Crystal & Functional & Interface energy [J/m²] \\
\hline
BAs(110)/Os interface & ML-DFT-r2SCAN & 2.18 \\
PtIn2 on BAs(110) & ML-DFT-r2SCAN & 1.49 \\
Cd2SeTe(110)/Ni2Si interface & ML-DFT-r2SCAN & 1.47 \\
AlP(001)/PtPb4 interface & ML-DFT-r2SCAN & 0.86 \\
V3Si on 4H-SiC(0001) & ML-DFT-r2SCAN & 2.05 \\
AlN(000-1)/Na interface & ML-DFT-r2SCAN & 1.86 \\
BP(110)/ZrSi2 interface & ML-DFT-r2SCAN & 1.24 \\
GaN(000-1)/Ca interface & ML-DFT-r2SCAN & -0.24 \\
RhGe on Cd2SeTe(001) & ML-DFT-r2SCAN & 1.03 \\
AlGaN2(0001)/NiSi interface & ML-DFT-r2SCAN & 1.40 \\
Cd2SeTe(110)/TiAl2 interface & ML-DFT-r2SCAN & 0.93 \\
AlGaN2(0001)/Cu2Sb interface & ML-DFT-r2SCAN & 1.35 \\